Within ML-r²SCAN, a neutral O vacancy in CaY2Ag2O5 in P3m1 (O-rich) is found to have a formation energy of 3.83 eV.
Within ML-GGA-PBEsol, the neutral N vacancy in HgNbN2 in No. 166 (N-rich) is found to have a formation energy of 0.30 eV.
A neutral P vacancy in BeSnP2 in I-42d (P-rich) was studied in ML-r2SCAN+rVV10, where its formation energy equals 2.21 eV.
Within ML-r²SCAN, the neutral Sc vacancy in Sc2InB3 in No. 164 (Sc-rich) is found to have a formation energy of 3.82 eV.
A neutral O vacancy in Sr6YSc(BO3)6 in R-3 (O-rich) was studied in ML-r²SCAN, where its formation energy equals 6.45 eV.
The neutral Ti vacancy in K2Li2TiO4 in No. 82 (Ti-rich) was studied in ML-r²SCAN, where its formation energy equals 13.50 eV.
The neutral Y vacancy in CaY13 in No. 226 (Y-rich) was studied in ML-r²SCAN, where its formation energy equals 1.37 eV.
A neutral Al vacancy in InSc4Al5 in P4/mmm (Al-rich) was studied in ML-r²SCAN, where its formation energy equals 1.09 eV.
Within ML-r²SCAN, the neutral Ni vacancy in ordered Si0.75Ge2.25NiRh3 in No. 157 (Ni-rich) is found to have a formation energy of 0.50 eV.
Within ML-r²SCAN, the neutral Ni vacancy in NiAgY in No. 139 (Ni-rich) is found to have a formation energy of 0.77 eV.
Within ML-r2SCAN+U, the neutral Tm vacancy in Tm3Mn5Si2O15 in No. 1 (Tm-rich) is found to have a formation energy of 9.78 eV.
The neutral Y vacancy in YAgCdF6 in No. 2 (Y-rich) was studied in ML-r²SCAN, where its formation energy equals 13.15 eV.
Within ML-r²SCAN, a neutral Ti vacancy in Mg3Ti2Al18 in Fd-3m (Ti-rich) is found to have a formation energy of 2.50 eV.
Within ML-r²SCAN, a neutral Si vacancy in PrIr2Si2 in I4/mmm (Si-rich) is found to have a formation energy of 3.23 eV.
A neutral O vacancy in Ba2AgSbO6 in I4/m (O-rich) was studied in ML-GGA-PBEsol, where its formation energy equals 1.26 eV.
The neutral O vacancy in NaV2O4 in No. 57 (O-rich) was studied in ML-r²SCAN, where its formation energy equals 4.75 eV.
Within ML-r2SCAN+rVV10, a neutral S vacancy in Sr3Te2S in P-3m1 (S-rich) is found to have a formation energy of 5.33 eV.
The neutral Bi vacancy in maslovite (BiPtTe) (Bi-rich) was studied in ML-r²SCAN, where its formation energy equals 1.71 eV.
The neutral Ir vacancy in ScIrPdGa in No. 216 (Ir-rich) was studied in ML-r²SCAN, where its formation energy equals 0.41 eV.
The neutral F vacancy in MgBO2F in No. 61 (F-rich) was studied in ML-r²SCAN, where its formation energy equals 7.26 eV.
Within ML-r²SCAN, the neutral Al vacancy in Nb3Al2N in No. 213 (Al-rich) is found to have a formation energy of 2.58 eV.
The neutral Te vacancy in K3Dy2YTe6 in No. 12 (Te-rich) was studied in ML-r2SCAN+rVV10, where its formation energy equals 4.43 eV.
The neutral O vacancy in FSe2O4 in No. 227 (O-rich) was studied in ML-r²SCAN, where its formation energy equals 0.51 eV.
The neutral O vacancy in C14H18N2O4S in No. 2 (O-rich) was studied in ML-HSE, where its formation energy equals 1.71 eV.